A machine-learned model estimated all of the following values to approximate the stated functional; they are not calculations or measurements. Some random noise has been added.

Next is interstitial Pt sitting between the Hf4CuSi4 (relaxed from COD 7213544) film and the Si(110) surface (remark: an idealized interface), where estimated DFT (r2SCAN) puts the dopant segregation energy (positive if the dopant prefers the semiconductor interior to every interface site) at -3.4 eV.
Density functional theory with estimated DFT (r2SCAN) puts the relaxed separation work (lower of the values for leaving the impurity on the film or on the substrate) for Co(0001) on molybdenum disilicide-structured WSi2(001) with 8.1e14 atoms/cm² of C trapped beneath the film (remark: not checked against measurements) at 3.14 J/m^2.
Estimated hybrid DFT (HSE06) | vanadium on Ge's site next to interstitial B in zinc-blende SiGe (F-43m, an ordered alloy) | pair binding energy (energy cost of separating the pair) for neutral defects | 2.0 eV
For the separation energy per unit area (after relaxation, impurity kept on the side that minimizes the energy) of a layer of Zr(0001) on a substrate of A-type sesquioxide-structured La2O3(0001) with N at 1.08 monolayer coverage sandwiched between them (remark: not checked against measurements), estimated DFT (r2SCAN) yields 1.0 J/m^2.
With estimated DFT (r2SCAN), the solute segregation energy (energy with the dopant at its preferred interface site less that with it in the semiconductor) for Zn at a site normally held by Si at the interface between Mo and Si(100) (remark: an idealized interface) is -1.67 eV.
Modelling Sb(0001) on HfO2(-111) (baddeleyite type) with Cl at an areal density of 3.8 nm^-2 trapped beneath the film (remark: not checked against measurements) with estimated DFT (r2SCAN), one finds that the relaxed film-substrate work of separation is 0.3 J/m^2.
Checked the estimated DFT (r2SCAN) interface segregation energy (referenced to the dopant inside the semiconductor, negative if the best interface site attracts it) for the PtGe2/Si(110) heterointerface hosting Bi on a host lattice site (remark: an idealized interface) and got -1.15 eV.
For a single Cu interstitial at the junction of Sr (fcc) and Si(110) (remark: an idealized interface), the estimated DFT (r2SCAN) interface segregation energy (referenced to the dopant inside the semiconductor, negative if the best interface site attracts it) is -1.55 eV.
